These calculated values have been blurred a little, so none is exact.

As for the N impurity in Ru at T = 400 K, the free energy of segregation to grain boundaries with approximate r2SCAN meta-GGA comes out at -1.1 eV.
Estimated energy relative to the main interface site (in place of As, in the interior of In0.25Ga0.75As) for Te substituting for As at the In$_{0.25}$Ga$_{0.75}$As/GaAs(001) heterointerface (2D concentration of 1.56×10¹⁴ atoms per cm²) (approximate r2SCAN meta-GGA): about -0.02 eV.
The approximate r2SCAN meta-GGA value of the migration barrier (along [0 0 1]) for $\mathrm{V_{Sn}}$-mediated $\mathrm{Si_{Sn}}$ diffusion in tin dioxide (SnO$_2$) (P4$_2$/mnm, rutile, charge state -4) is about 2.3 eV.
With the approximate r2SCAN meta-GGA functional, the activation energy of diffusion for $\mathrm{V_{Al}}$-mediated $\mathrm{W_{Al}}$ diffusion in aluminum (Al) (Fm$\bar{3}$m, fcc) works out to about 3.09 eV.
System: $\mathrm{V_{Ti}}$-mediated $\mathrm{Nb_{Ti}}$ diffusion in titanium (Ti) (P6$_3$/mmc, hcp); functional: approximate r2SCAN meta-GGA; migration barrier (within the (0 0 1) plane): about 0.38 eV.
With exchange and correlation described by approximate HSE06 hybrid DFT, the conduction band offset (Si0.5Ge0.5 less Si) for the interface of Si0.5Ge0.5 on Si(110) (remark: the alloy is an ordered stand-in) is -0.07 eV.
Note that the approximate r2SCAN meta-GGA top of the highest hop in which the guest moves for $\mathrm{V_{N}}$-mediated $\mathrm{S_{N}}$ diffusion in aluminum nitride (AlN) (P6$_3$mc, wurtzite, charge state +2) (remark: The guest and the vacancy have formal charges of one sign, so they may repel, and be kept together only by the definition) is about 4.1 eV.
For migration of the fluorine interstitial in gold (Au) (Fm$\bar{3}$m, fcc), approximate r2SCAN meta-GGA gives the migration barrier (in all three dimensions) as about 0.31 eV.
For a system consisting of Pt migration by the vacancy mechanism in Au (Fm-3m, fcc, on Au's site, paired with a vacancy of Au), the approximate r2SCAN meta-GGA vacancy formation energy is 1.1 eV.
In approximate r2SCAN meta-GGA, the transition level above valence band (+1/0) associated with the aluminum-vacancy pair ($\mathrm{Al_{Sc}}$–$\mathrm{V_{Sc}}$) in cubic scandia (Ia$\bar{3}$) (remark: the host may rearrange around Al_Sc–v_Sc(+1)) is about 0.09 eV.
